Rough figures, taken from calculations and perturbed at random

Calculations on Al on the Si site next to Se in place of one Si atom in silicon with approximate HSE06 (remark: at or just beyond a band edge in HSE06) yield a 0/-1 charge-state transition energy above the VBM of 1.25 eV. Calculations on a N vacancy beside a Ge atom occupying a Si site in β-Si3N4 with approximate HSE06 yield a pair binding energy at total charge +3 of -0.06 eV.